| formula | space group | method | remark | result |
|---|---|---|---|---|
| YGdO2 | R-3m | ML-r2SCAN meta-GGA | without LO-TO splitting | highest zone-center phonon 465 cm-1 |
| BaTiO3/LaScO3, strained to SrSnO3 (001) | - | an ML model of a dielectric-dependent hybrid+SOC | this method failed a lab check | hole barrier from the first layer into the second 0.33 eV |
| stack of two ScOBr monolayers | - | ML-r2SCAN+rVV10 | this method failed a lab check | work of separation 0.213 J/m² |
| HfK2RbCsO4 | Ima2 | ML-r2SCAN+rVV10 | - | shear modulus 12.2 GPa |